These calculated values have been blurred a little, so none is exact.

System: V_Ni-mediated Cr_Ni diffusion in Ni; functional: approximate DFT (r2SCAN); Eb(sol–vac) (attraction positive): 0.1 eV.
Within approximate DFT (r2SCAN), the Eb(sol–vac) (attraction positive) for vacancy-mediated vanadium diffusion on the niobium sublattice in Nb comes to 0.23 eV.
Note on V_Pt-mediated Sn_Pt diffusion in Pt: Eb(sol–vac) (attraction positive) with approximate DFT (r2SCAN) is 0.17 eV.
For V_Al-mediated Zn_Al diffusion in Al, approximate DFT (r2SCAN) gives the Eb(sol–vac) (attraction positive) as about 0.04 eV.
Evaluating the Eb(sol–vac) (attraction positive) for vacancy-mediated vanadium diffusion on the niobium sublattice in Nb with approximate DFT (r2SCAN) gives about 0.17 eV.
For vanadium migration by the vacancy mechanism in Rh (Fm-3m, fcc, on Rh's site, paired with a vacancy of Rh), approximate DFT (r2SCAN) gives the Eb(sol–vac) (attraction positive) as about -0.05 eV.
With exchange and correlation described by approximate DFT (r2SCAN), the Eb(sol–vac) (attraction positive) for V_Rh-mediated In_Rh diffusion in Rh is 0.30 eV.
Evaluating the Eb(sol–vac) (attraction positive) for Al migration by the vacancy mechanism in Nb (Im-3m, bcc, on Nb's site, paired with a vacancy of Nb) with approximate DFT (r2SCAN) gives 0.3 eV.
Within approximate DFT (r2SCAN), the Eb(sol–vac) (attraction positive) for V_Ag-mediated Co_Ag diffusion in Ag comes to about 0.08 eV.
Approximate DFT (r2SCAN) Eb(sol–vac) (attraction positive) for V_Rh-mediated Ga_Rh diffusion in Rh: about 0.10 eV.
The entry for Ni migration by the vacancy mechanism in Mo (Im-3m, bcc, on Mo's site, paired with a vacancy of Mo) records the approximate DFT (r2SCAN) Eb(sol–vac) (attraction positive) as 0.23 eV.
Here the Eb(sol–vac) (attraction positive) for V_Ag-mediated Mo_Ag diffusion in Ag is given by approximate DFT (r2SCAN) as about 0.0 eV.
The approximate DFT (r2SCAN) functional places the Eb(sol–vac) (attraction positive) for V_Au-mediated Ni_Au diffusion in Au (remark: 2 of the search's elastic bands or relaxations gave no result, which could hide a lower path) at 0.0 eV.
The table lists the approximate DFT (r2SCAN) Eb(sol–vac) (attraction positive) for Co migration by the vacancy mechanism in Rh (Fm-3m, fcc, on Rh's site, paired with a vacancy of Rh) as about -0.1 eV.
System: V_Ru-mediated Si_Ru diffusion in Ru; functional: approximate DFT (r2SCAN); Eb(sol–vac) (attraction positive): about 0.3 eV.
Density functional theory with approximate DFT (r2SCAN) puts the Eb(sol–vac) (attraction positive) for Zn migration by the vacancy mechanism in Ta (Im-3m, bcc, on Ta's site, paired with a vacancy of Ta) at about 0.33 eV.
If approximate DFT (r2SCAN) is used for V_Ir-mediated Cu_Ir diffusion in Ir, the resulting Eb(sol–vac) (attraction positive) is about -0.12 eV.
